Estimates for ideal, clean interfaces

Formula; Method; Remark; Work of separation [J/m²]
Zr(0001) on K-ended KMgF3(001) (cubic perovskite structure); surrogate r2SCAN+rVV10; this method failed a lab check: a work of adhesion's change between two substrates; 0.6
film of wurtzite CuI(0001)B on Li3P(0001); surrogate r2SCAN+rVV10; -; 0.3
film of Mo2C(111) on RbO(011); surrogate r2SCAN+rVV10; this method failed a lab check: work of separation; 1
film of CoGa(110) on cubic CdSe(110); surrogate r2SCAN+rVV10; this method failed a lab check: work of separation; 1.1
film of TaS2(0001) on KLaO2(0001); surrogate r2SCAN+rVV10; this method failed a lab check: work of separation; 0.5
Al(001) on Mo-ended MoB2(0001) (rhombohedral MoB2 structure); surrogate r2SCAN+rVV10; this method has passed no lab check, and failed one on pairs that react; 4.4
P63/mmc Ho(10-10) on P4/mmm CuAu(110); surrogate r2SCAN+rVV10; -; 3.3
ZnF2(100) covered by Sb(0001); surrogate r2SCAN+rVV10; this method has passed no lab check, and failed one on pairs that react; 0.3
film of ScAl3N4(010) [wurtzite (11-20)] on Rb2Se(111); surrogate r2SCAN+rVV10; -; 0.5
film of NdB6(111) on PtAl(111); surrogate r2SCAN+rVV10; -; 2.5
film of ScAl3C3(0001) on BAs(111)B; surrogate r2SCAN+rVV10; -; 3.3
film of Co2MnGe(110) on Cu2GeSe3(010); surrogate r2SCAN+rVV10; this method failed a lab check: work of separation; 2
film of Cu(111) on Ba4As2O(110); surrogate r2SCAN+rVV10; this method failed a lab check: work of separation; 0.9
film of Nb(110) on In2O3(110); surrogate r2SCAN+rVV10; this method failed a lab check: work of separation; 3.4
Sr(111) on SiC(10−10) (4H structure); surrogate r2SCAN+rVV10; this method failed its lab check; 2.2
Cmcm HfGe2(010) on P63/mmc Ti3SiC2(0001); surrogate r2SCAN+rVV10; -; 4.7